README: all listed values are machine-learned estimates of what the stated method would give and should not be cited as calculations or measurements. Some random noise has been added.

Turning to TiN(001) on Mo2C(111) with 4.8e14 atoms/cm² of B trapped beneath the film (remark: this method has passed no lab check, and failed one on pairs that react), the ML-r2SCAN+rVV10 relaxed separation work (lower of the values for leaving the impurity on the film or on the substrate) amounts to about 2.6 J m-2.
[ML-r²SCAN] The work of separation (relaxed, with the impurity staying on whichever surface gives the lower energy) for VB(111) covered first with an amount of O equivalent to 0.69 ML and then with Pd(111) (remark: not checked against measurements) is 0.5 J m-2.
The ML-r²SCAN functional places the relaxed work of separation (impurity left on the energetically preferred surface) for a film of Co(0001) on WSi2(001) with 6.5e14 Ti atoms per square centimetre at the interface (remark: not checked against measurements) at 4.02 J m-2.
The ML-r²SCAN number for the interfacial work of separation (both surfaces relaxed, impurity retained by the one that binds it more strongly) of Pt(111) bonded to tetragonal zirconia-type HfO2(101) with H at a coverage of 0.71 ML in between (remark: not checked against measurements) is 0.0 J m-2.
ML-r2SCAN+rVV10 impurity-modified work of separation for the NiAl(110)/ε-TaN-type TaN(11-20) interface with a sheet density of 9.6e14 Zr atoms per cm² (remark: this method has passed no lab check, and failed one on pairs that react): about 3.68 J m-2.
For an interface holding Zr at 4.8 atoms per nm² between Rh(111) and MgO(110) (remark: not checked against measurements), the separation energy per unit area (after relaxation, impurity kept on the side that minimizes the energy) expected from ML-r²SCAN is 2.45 J m-2.
